Properties predicted by machine learning for materials that may not exist.

We ran ML-r2SCAN+rVV10 with HSE06 band edges on the antifluorite Rh2P(111)/tetragonal CsN3(112) interface (remark: this method failed a lab check) and found that its electron barrier is 2.56 eV. We ran ML-r2SCAN+rVV10 with HSE06 band edges on tetragonal MgF2(100) on a cubic K2Se(110) substrate, lattice match 4 and found that its valence offset (film less substrate) is -5.15 eV. When Sm4Gd2Br3N3O6 (space group P-1, no. 2) is calculated with ML-HSE06 (remark: 4f levels left out), the predicted band gap is 3.13 eV. When NaAgSiF6 (space group Pna21) is calculated with ML-r2SCAN, the predicted band gap is 3.81 eV. We ran ML-r2SCAN+rVV10 with HSE06 band edges on P63mc CdS(11-20) on Pnma CaSc2O4(100) and found that its valence offset (film less substrate) is 0.41 eV. We ran ML-HSE06 on the (111) facet of yttrium nickel titanium oxide (Y2NiTiO6) (space group P2_1/c, no. 14) (from the bulk band edges) and found that its ionization energy is 7.15 eV. We ran ML-r2SCAN+rVV10 on SnO2-In2O3-Ga2O3 glass (17.9 mol% In2O3 and 10.3 mol% Ga2O3, balance SnO2) (remark: a learned potential made the glass) and found that its density is 6.52 g/cm³. We ran ML-PBEsol on SrMg5Ta2O2N6 (space group Pm, no. 6) and found that its bulk modulus is 150 GPa. We ran ML-r2SCAN+rVV10 on a CoAl(110) coating on rutile-structured TiO2(100) (remark: this method failed a lab check) and found that its work of separation is 1.11 J/m². We ran ML-r2SCAN+rVV10 with HSE06 band edges on monolayer ZrS3 contacted by Cu(100) (remark: this method failed a lab check) and found that its electron barrier is 0.25 eV. We ran ML-HSE06 on lithium ytterbium zirconium sulfide (Li3YbZr2S6) (space group C2/m, no. 12) and found that its predicted band gap is 0.00 eV. When Ba3SrIn (space group C2/m) is calculated with ML-r2SCAN, the phonon-limited resistivity at 300 K is 128 μΩ cm. When InSnSiP (space group Pmn2_1, no. 31) is calculated with ML-r2SCAN+rVV10 (remark: without LO-TO splitting), the top optical phonon is 416 cm-1. We ran ML-r2SCAN on BiGa2In(BO3)4 (space group P1, no. 1) and found that its mean lattice thermal conductivity with one isotope of each element at 300 K by the Boltzmann equation in r2SCAN is 5.0 W/(m K). When Ca4SnSe5 (space group I4) is calculated with ML-HSE06, the predicted band gap is 2.14 eV. We ran ML-HSE06+SOC on the InxGa1−xAs (x = 0.9375)/AlxGa1−xSb (x = 0.625) heterojunction grown on In0.875Al0.125P(001) (remark: this method failed a lab check) and found that its electron barrier from the first layer into the second is 0.97 eV. When Pa3Al4Co9IrPd3 (space group R-3m, no. 166) is calculated with ML-r2SCAN, the energy of formation is -0.41 eV/atom. When Li2Ca2LaAlN4 (space group P2_1, no. 4) is calculated with ML-r2SCAN, the energy of formation is -1.08 eV/atom. When a sulfur-for-antimony substitution in strontium magnesium bismuth antimonide (Sr2MgBiSb) (space group Cmc2_1, no. 36) (in the growth that favours it most) is calculated with ML-r2SCAN+rVV10 with HSE06 band edges (remark: further charges may be stable), the formation energy with Fermi level in mid gap is 1.33 eV. We ran ML-HSE06+SOC on the InxGa1−xAs (x = 0.4375)/In0.8125Ga0.1875As0.625P0.375 heterojunction grown on Al0.8125Ga0.1875As(001) (remark: this method failed a lab check) and found that its hole barrier from the first layer into the second is 0.09 eV. When barium zinc plutonium nitride (BaZnPu2N4) (space group I-4m2, no. 119) is calculated with ML-r2SCAN, the plasma frequency is 0.81 eV. We ran ML-r2SCAN+rVV10 on Mo3Te2Se4 (space group C2/c, no. 15) and found that its shear modulus is 29.9 GPa. When rubidium strontium beryllium hydride (Rb2SrBeH6) (space group P2_1/m, no. 11) is calculated with ML-r2SCAN, the predicted band gap is 3.89 eV. When the chromium–nickel anti-site defect pair in CrNi2SeO8 (space group P-3, no. 147) (charge: 0) is calculated with ML-r2SCAN+U, the energy to exchange two nearby atoms is 2.24 eV. When the (11-1) surface of SrTi(PO4)2 (space group C2/c) is calculated with ML-r2SCAN+rVV10, the ionization energy is 7.55 eV. When the (100) facet of barium neodymium cobalt silicide (BaNd2Co2Si2) (space group I4/mmm, no. 139) is calculated with ML-r2SCAN+rVV10, the work function is 3.05 eV. We ran ML-r2SCAN+rVV10 on CsC6HO4Cl2·2H2O (space group P2_1/c, no. 14) and found that its shear modulus is 10.4 GPa. When scandium magnesium carbide (Sc3Mg2C2) (space group R-3m, no. 166) is calculated with ML-r2SCAN, quasi-harmonic to first order, the mean linear thermal expansion at 300 K by r2SCAN is 10.6 10⁻⁶/K. When amorphous Fe80La20 oxide is calculated with ML-r2SCAN+rVV10 (remark: a learned potential made the glass), the formation energy is -2.46 eV/atom. We ran ML-r2SCAN+rVV10 on the AlTe3 bilayer (remark: this method failed a lab check) and found that its work of separation is 0.293 J/m². When copper palladium vanadium oxide (CuPdVO6) (space group P-42_1m, no. 113) is calculated with ML-r2SCAN, the mean electron mass is 2.26 m_e. We ran ML-r2SCAN on amorphous Bi0.46Na0.32Ba0.22Ox (remark: a learned potential made the glass) and found that its static dielectric constant is 15.2.